Compound; Method; Remark; Result
CuAu (101)–HfO2 (210) (polar orthorhombic hafnia structure) interface; ML-r2SCAN+rVV10 with HSE06 band edges; -; n-type Schottky barrier 2.97 eV
tetragonal TeO2 (101) deposited on cubic GaN (110); ML-r2SCAN+rVV10 with HSE06 band edges; -; valence band lineup (TeO2 measured from GaN) -0.85 eV
amorphous Fe76Nb12Ta12; ML-r2SCAN meta-GGA; a learned potential made the glass; mass per unit volume 9.37 g/cm³
crystalline GaPt on amorphous HfO2; ML-r2SCAN meta-GGA; "a learned potential made the glass; this method failed a lab check"; effective workfunction Φ_eff 4.33 eV
AuSn on Si(001); ML-r2SCAN meta-GGA; -; areal energy density of the interface 0.73 J/m^2
cubic LuS (100)/rhombohedral In6WO12 (0001) contact; ML-r2SCAN+rVV10 with HSE06 band edges; this method failed a lab check; n-type Schottky barrier -0.24 eV
cubic TiC (100) covered by fcc Au (111); ML-r2SCAN+rVV10; this method failed a lab check; W_sep 1.87 J/m^2
Cu (111)–KBr (110) (rock salt type) interface; ML-r2SCAN+rVV10 with HSE06 band edges; -; n-type Schottky barrier 2.30 eV